Machine-learning estimates, not calculations

Calculations on P63/mmc Hf(0001) on I4/mcm Zr2Ni(211) with surrogate r2SCAN+rVV10 yield a work of separation of 3.71 J/m².

Calculations on TiSi-terminated pentatitanium trisilicide (10−11) covered by lithium(110) with surrogate r2SCAN+rVV10 (remark: this method has passed no lab check, and failed one on pairs that react) yield a work of separation of 1.94 J/m².

With surrogate r2SCAN+rVV10, we obtain for MgRh2O4(100) on zinc rhodium oxide (100) a work of separation of 4.63 J/m².

Calculations on gold(111) on Pd2B(010) with surrogate r2SCAN+rVV10 yield a work of separation of 2.41 J/m².